Surrogate-model predictions

* β-Ga2O3 [C2/m], Mo on Ga's site next to Na on Ga's site: ML-HSE06 binding energy of the complex for Fermi level at the host's own trapped hole's level (> 0 is attractive) 0.31 eV
* BN [F-43m, No. 216], nearest-neighbor Li_{B}–C_{N} pair: estimated HSE06 binding energy of the complex for C_{N}[0] + Li_{B}[-1] ⇌ (C_{N}-Li_{B})[-1] (> 0 is attractive) 1.23 eV